About these data: all values are estimated by a machine-learned model of the named method and are neither calculated nor measured. Some random noise has been added.

ML-estimated r2SCAN interface segregation energy (referenced to the dopant inside the semiconductor, negative if the best interface site attracts it) for the Cr interstitial at the interface of Si(110) with an overlayer of In (remark: an idealized interface): -1.4 eV.
The entry for the LaGe (relaxed from COD 7222537)/SiGe(110) heterointerface hosting interstitial Co (remark: an idealized interface) records the ML-estimated r2SCAN interfacial dopant segregation energy as -1.37 eV.
With exchange and correlation described by ML-estimated HSE06, the Eb (neutral pair from neutral constituents, positive = bound) for a nearest-neighbor Al_i–F_Si pair in silicon is 4.0 eV.
When HfN(001) (rock salt type) covered first with Cl at a coverage of 1/2 ML and then with NiAl(110) (remark: this method has passed no lab check, and failed one on pairs that react) is treated with ML-estimated r2SCAN+rVV10, the work of separation (relaxed separated slabs minus the joined interface, per unit area, with the impurity on its preferred side) is 0.4 J m⁻².
The value we adopt for the ML-estimated HSE06 pairing energy (energy released on pairing) for neutral pair from neutral constituents of an iron interstitial defect adjacent to a tantalum interstitial defect in indium gallium zinc oxide (InGaZnO$_4$) (P2/m, alloy in an ordered configuration) is 0.38 eV.
The predicted relaxed work of adhesion for CaF2(111) (fluorite type) coated with Sb(0001), with a sheet density of 5.2e14 H atoms per cm² at the boundary (remark: not checked against measurements), using ML-estimated r2SCAN, is 0.0 J m⁻².
Modelling an interface between PtAl2 and Si(110) containing Mg at a site normally held by Si (remark: an idealized interface) with ML-estimated r2SCAN, one finds that the segregation energy is about -2.67 eV.
Note on Be substituting for Mo with an added Na atom on top of the layer as its nearest neighbour in MoS2 monolayer: binding energy (separated minus paired, all defects neutral) with ML-estimated HSE06 is 1.8 eV.
Modelling Co on Cd's site next to interstitial Ni in zinc-blende CdTe (F-43m) with ML-estimated HSE06, one finds that the pair binding energy (positive = bound) for neutral pair from neutral constituents is 1.09 eV.
With exchange and correlation described by ML-estimated HSE06, the E<sub>b</sub> (neutral defects, energy cost of separating the pair) for an iron–nickel defect pair (Fe<sub>Si</sub>–Ni<sub>i</sub>) in diamond cubic silicon (Fd-3m) is 1.75 eV.
Method: ML-estimated r2SCAN; property: interfacial dopant segregation energy; structure: a single Ag interstitial at the buried interface of TiAl (L10)-covered Si(111) (remark: an idealized interface); value: -1.6 eV.
At the ML-estimated HSE06 level, the pair dissociation energy (energy needed to split the neutral pair into isolated neutral defects) for the first-neighbour pair formed by the Au adatom and an added Hf atom on top of the layer in WSe2 monolayer is 2.4 eV.
Applied to a Bi–Pd defect pair (Bi_Ge–Pd_i) in Ge, ML-estimated HSE06 gives the E_bind (positive means attraction) for neutral defects as 0.1 eV.
Within ML-estimated HSE06, the complex binding energy (sum of the two neutral formation energies minus that of the neutral pair) for the 1NN complex of one S atom in place of a host Se atom with Ba on the Mo sublattice in MoSe2 monolayer comes to about 0.2 eV.
As for an interface between Ti3Pt5 and Si(111) containing Sn occupying one Si site (remark: an idealized interface), the dopant segregation energy with ML-estimated r2SCAN comes out at -0.5 eV.
